Estimates, from a fitted model

For each compound: ML-estimated highest optical phonon frequency [cm⁻¹]; ML-estimated thermal conductivity k [W/(m K)]
LiMnHSeO5 = 1867, 1.5
LiZrSbSe = 324, 2.0
Zn0.77Fe0.23S = 341, 4.9
FeWSe4Cl = 375, 1.5
TbYO3 = 615, 3.1
KFe = 304, 14
Na6ErAsSe3O13 = 869, 1.3
YbScTeS2 = 317, 1.7
Sr8Zr8Zn3O27 = 763, 2.3
K2AgGaF6 = 557, 1.6
Ca4Co3.96Ni0.04O11 = 657, 2.9
AsPO = 771, 7.5
P-1 KPtBr3O9 = 787, 1.7
P63/mmc SrReF9 = 814, 1.0
SrSm2NiO5 = 732, 2.4
Co2Bi5ClO9 = 650, 1.3
Mn7O12Sr0.6Ca0.4 = 647, 4.3
SO = 947, 4.3
HfS1.8Te0.2 = 337, 3.5
SmTmSb2S8 = 391, 1.2
BaSn2As2 = 193, 1.7
MgSbAu = 189, 5.8
FeRh2Se4 = 256, 2.1
CeAlRh = 305, 5.3